Compound  Space group  System  Method  Result
HgGa2SiSb4  C2  temperature: 300  ML-r2SCAN meta-GGA  Tr(κL)/3 of the isotopically pure material at 300 K (BTE, r2SCAN functional) 3.9 W m-1 K-1
Ca2Ti6MnSe12  P-1  T = 300 K  ML-r2SCAN+U  isotope-pure lattice thermal conductivity (LTC) 1.50 W m-1 K-1